Estimated by a model fitted to DFT

Calculations on an Al atom occupying a Si lattice site paired with a Pt atom occupying a Si lattice site in 4H-silicon carbide with ML-estimated HSE06 yield a binding energy (positive if they attract) (Al_Si(0) + Pt_Si(+1) → Al_Si–Pt_Si(+1)) of 0.67 eV.
Calculations on a Fe atom occupying a Hf lattice site paired with F at an interstitial site in monoclinic hafnia with ML-predicted HSE06 yield a binding energy (positive if they attract) (between neutral defects) of 0.64 eV.
With surrogate HSE06, we obtain for a P atom occupying a Si lattice site paired with the Si self-interstitial in quartz (silica) in P3_221, trigonal a binding energy (positive if they attract) (P_Si(-1) + Si_i(-1) → P_Si–Si_i(-2)) of 1.25 eV.
Calculations on V(O)-mediated N(O) diffusion in zircon-type ZrSiO4 (triply positive) with estimated r²SCAN yield a migration barrier of 2.12 eV.
Calculations on Ag on Zn's site next to Ga on Zn's site in zinc-blende ZnS in F-43m with ML-HSE06 (remark: shallow levels aren't counted) yield a transition level above valence band (+1/0) of 0.25 eV.
Calculations on a Be atom occupying a Hf lattice site paired with antisite Zr on the Hf sublattice in monoclinic HZO in Pc, monoclinic (ordered mixed crystal) with ML-HSE06 yield a binding energy (positive if they attract) (Fermi level at the host's own trapped hole's level) of 0.31 eV.
With surrogate r²SCAN, we obtain for V(Rh)-mediated In(Rh) diffusion in fcc rhodium metal a migration barrier of 2.04 eV.
Calculations on C on Al's site next to Ni on Al's site in wurtzite AlN in P63mc with ML-HSE06 yield a binding energy (positive if they attract) (C_Al(-3) + Ni_Al(-2) → C_Al–Ni_Al(-5)) of -0.65 eV.
With estimated HSE06, we obtain for a Cl atom occupying an As lattice site paired with a Te atom occupying an As lattice site in cubic aluminum arsenide a binding energy (positive if they attract) (Cl_As(+2) + Te_As(+1) → Cl_As–Te_As(+3)) of -0.58 eV.
Calculations on a Be atom occupying an Al lattice site paired with a La atom occupying an Al lattice site in α-aluminum oxide in R-3c, rhombohedral with estimated HSE06 (remark: shallow levels aren't counted) yield a transition level above valence band (+2/+1) of 0.51 eV.
With surrogate r²SCAN, we obtain for Ru interstitial migration in zinc-blende boron nitride (doubly positive) a migration barrier of 3.1 eV.
Calculations on Ru migration by the interstitial mechanism in Cu2O in Pn-3m (cuprite, charge 0) with ML-r²SCAN yield a migration barrier of 0.96 eV.